A fitted model's guesses for possibly hypothetical materials:

At the ML-DFT (r2SCAN) level, Th5Fe5As3P2N5 in Fmm2 shows an E_f of -1.22 eV atom⁻¹.

At the ML-r²SCAN+U level, CeB2O4Br in P-1 shows an E_f of -2.95 eV atom⁻¹.